Estimates for ideal, clean interfaces

| formula | method | remark | work of separation W_sep [J/m2] |
|---|---|---|---|
| Sr₂NBr (10-14) [R-3m]/InGaP₂ (112) [P-4m2] [zincblende (110)] | ML-estimated r²SCAN+rVV10 | - | 0.8 |
| Hf₂S (0001) [P6₃/mmc]/MgMoN₂ (10-12) [P6₃/mmc] | ML-estimated r²SCAN+rVV10 | this method failed a lab check: work of separation | 4.3 |
| P212121 BaSiO3(001) on Ibam SiS2(100) | ML-estimated r²SCAN+rVV10 | - | 0.2 |
| ZrRh₃ (100) [Pm-3m]/TbMg (100) [Pm-3m] | ML-estimated r²SCAN+rVV10 | - | 4.5 |